Predictions of a model fitted to DFT (not first-principles results)

ML-r2SCAN predicts that Ir<sub>5</sub>Os<sub>2</sub>W<sub>5</sub> in No. 10 has a bulk modulus K of 360 GPa.
ML-r2SCAN predicts that NiZn<sub>6</sub>Ti<sub>8</sub>As in No. 139 has a bulk modulus K of 125 GPa.
ML-r2SCAN gives RhSn<sub>10</sub>Ti<sub>12</sub> in No. 120 a bulk modulus K of 111 GPa.
ML-r2SCAN+D4 gives C<sub>3</sub>H<sub>9</sub>O<sub>3</sub>ClW in No. 19 a bulk modulus K of 12 GPa.
ML-r2SCAN gives NaTmS<sub>2</sub>O<sub>8</sub> in No. 11 a bulk modulus K of 44 GPa.
ML-r2SCAN predicts that Ga<sub>4</sub>AuV<sub>3</sub>Ca<sub>2</sub> in No. 131 has a bulk modulus K of 78 GPa.
ML-r2SCAN gives Y<sub>2</sub>Na<sub>2</sub>Rb<sub>3</sub>KF<sub>12</sub> in No. 225 a bulk modulus K of 41 GPa.
ML-r2SCAN+rVV10 gives AlCoCl<sub>6</sub> in No. 130 a bulk modulus K of 19 GPa.